BiMgO3 (space group R-3), temperature: 300 K by ML-DFT (r2SCAN) => k_L (no isotope scattering) 4 W m-1 K-1
Ba2CaTi2O7 (space group Fmm2), temperature: 300 by ML-DFT (r2SCAN) => directionally averaged lattice thermal conductivity κ_l at 300 K for a monoisotopic composition (Peierls–Boltzmann equation, r2SCAN) 4 W m-1 K-1
beryllia (BeO) (space group F-43m), temperature: 300 by ML-DFT (r2SCAN) => directionally averaged lattice thermal conductivity κ_l at 300 K for a monoisotopic composition (Peierls–Boltzmann equation, r2SCAN) 323 W m-1 K-1
Ba4AlTaO8 (space group P21/c) by ML-DFT (r2SCAN) => directionally averaged lattice thermal conductivity κ_l at 300 K for a monoisotopic composition (Peierls–Boltzmann equation, r2SCAN) 1.5 W m-1 K-1
NaGaTe2 (space group Pmc21) by ML-r2SCAN+rVV10 => directionally averaged lattice thermal conductivity κ_l at 300 K for a monoisotopic composition (Peierls–Boltzmann equation, r2SCAN) 1.3 W m-1 K-1
Zn3CrN4 (space group C2), at 300 K by ML-DFT (r2SCAN) => k_L (no isotope scattering) 22 W m-1 K-1
NdSbO4 (space group C2/c), at 300 K by ML-DFT (r2SCAN) => k_L (no isotope scattering) 6 W m-1 K-1
SrCuO2 (space group Cmmm), at 300 K by ML-DFT (r2SCAN) => k_L (no isotope scattering) 8 W m-1 K-1
SrVSbO6 (space group P312), temperature: 300 K by ML-DFT (r2SCAN) => k_L (no isotope scattering) 4 W m-1 K-1
Rb2SrPb2UO9 (space group P-3c1), temperature: 300 by ML-DFT (r2SCAN) => directionally averaged lattice thermal conductivity κ_l at 300 K for a monoisotopic composition (Peierls–Boltzmann equation, r2SCAN) 2.9 W m-1 K-1
CaZnP2O7 (space group Cmc21), temperature: 300 K by ML-DFT (r2SCAN) => k_L (no isotope scattering) 2.0 W m-1 K-1
KCe2Sc2Si6N13 (space group P63/mmc), at 300 K by ML-DFT (r2SCAN) => k_L (no isotope scattering) 13 W m-1 K-1
ordered Ge0.5Si3.5As3 (space group C2/m) by ML-r2SCAN+rVV10 => directionally averaged lattice thermal conductivity κ_l at 300 K for a monoisotopic composition (Peierls–Boltzmann equation, r2SCAN) 28 W m-1 K-1
PtSnO4 (space group P2/c) by ML-DFT (r2SCAN) => directionally averaged lattice thermal conductivity κ_l at 300 K for a monoisotopic composition (Peierls–Boltzmann equation, r2SCAN) 33 W m-1 K-1
ordered In0.25Ga0.75Sb (space group P-43m) by ML-r2SCAN+rVV10 => directionally averaged lattice thermal conductivity κ_l at 300 K for a monoisotopic composition (Peierls–Boltzmann equation, r2SCAN) 18 W m-1 K-1
ordered Ga0.5Al0.5F3 (space group R-3), temperature: 300 K by ML-DFT (r2SCAN) => k_L (no isotope scattering) 12 W m-1 K-1